Properties predicted by machine learning

Within ML-r2SCAN, a Be3Mo/ZrO2 stack, interfacial oxygen 4.5 nm⁻² (remark: a learned potential made the glass) is found to have an unrelaxed W_ad of 3.57 J/m2.